Estimates from a network trained on simulations for real and hypothetical materials

When a native iodine interstitial in RbSr2AsI2 [R-3m, #166] is calculated with ML-DD-RSH-CAM (remark: further charges may be stable), the charge-state transition level (0/−) referenced to the VBM is 1.5 eV.

When Ca on Na's site in RbNaAl2Se4 [Pmn21] is calculated with ML-HSE06 (remark: further charges may be stable), the charge-state transition level (0/−) referenced to the VBM is 3.5 eV.